formula  symmetry  system  functional  remark  CBM depth below vacuum [eV]
CaCN(101) slab  P42/mmc  from the bulk band edges  ML-r²SCAN  -  1.6
Pb3ZrTi2S9  Pmm2  (010) surface, from the bulk band edges  ML-HSE  -  4.5
TbLaO3(100) slab  Pnma  from the bulk band edges  ML-r²SCAN  4f levels left out  0.6
Bi3InS6  Pnnm  (010) surface, from the bulk band edges  ML-r²SCAN  -  4.5
RbB4CN3(001) slab  Cmcm  from the bulk band edges  ML-r²SCAN  -  0.1
Sn11RuO24  Pmmm  (110) surface, from the bulk band edges  ML-r²SCAN  -  6.2
ordered SrTe0.5S0.5(01-12) slab  R-3m  from the bulk band edges  ML-r²SCAN  -  2.4
VSc2Hf2SbO12(110) slab  Ibam  from the bulk band edges  ML-r²SCAN  -  5.5
Ca2MgGa2Si3O12  P-1  (03-1) surface, from the bulk band edges  ML-HSE  -  2.2
CaLaSbO(100) slab  P4/nmm  from the bulk band edges  ML-HSE  -  2.2
InAl3Sb4  P-43m  (210) surface, from the bulk band edges  ML-r²SCAN+rVV10  -  3.6
RuAlMnO4(001) slab  Imma  from the bulk band edges  ML-HSE  -  3.7
BaH2  Pnma  (111) surface, from the bulk band edges  ML-r²SCAN  -  1.2
CrLaS3(0001) slab  R-3  from the bulk band edges  ML-r²SCAN  -  4.0
HgLa2CaS5(102) slab  I4/mcm  from the bulk band edges  ML-r²SCAN  -  3.8
Zr4YO9(10-1) slab  P1  from the bulk band edges  ML-r²SCAN  -  2.3
Ag2SrO2(001) slab  I41/amd  from the bulk band edges  ML-HSE  -  1.8
Al3LaO6(100) slab  C2/c  from the bulk band edges  ML-HSE  -  1.0
Na2GeSe3(12-1) slab  P21/c  from the bulk band edges  ML-r²SCAN+rVV10  -  3.2
Hg2AgYCaSrO6(001) slab  P21/m  from the bulk band edges  ML-r²SCAN+rVV10  -  2.6
CdNp2GeS4(210) slab  Pna21  from the bulk band edges  ML-r²SCAN  -  3.8
C10H8MnN14(01-1) slab  P-1  from the bulk band edges  ML-r²SCAN+rVV10  -  3.9
Ti3Ac2O9(10-11) slab  P63/m  from the bulk band edges  ML-HSE  -  2.3
TlFeP2O8(010) slab  C2/m  from the bulk band edges  ML-HSE  -  6.0
ZnAcSbO(102) slab  P4/nmm  from the bulk band edges  ML-r²SCAN  -  3.4
Ca2OTe  P4/nmm  (001) surface, from the bulk band edges  ML-HSE  -  2.3
ZrHfO4  I41/a  (101) surface, from the bulk band edges  ML-r²SCAN  -  2.3
spinel Co2ZnO4(100) slab  -  from the bulk band edges  ML-r²SCAN  -  3.6
K5Zn3Hg2As5Se15  C222  (201) surface, from the bulk band edges  ML-HSE  -  3.3
Li3PO4(11-1) slab  C2/c  from the bulk band edges  ML-HSE  -  -0.7
AgGaS2  P3m1  (11-20) surface, from the bulk band edges  ML-HSE  -  4.6
Wadsley–Roth Nb9PO25(100) slab  I-4  from the bulk band edges  ML-r²SCAN  -  5.0